Properties predicted by machine learning:

With ML-r2SCAN+SOC, we obtain for alpha-Tl₂Te₂O₅ a r2SCAN gap with the coupling of 2.69 eV.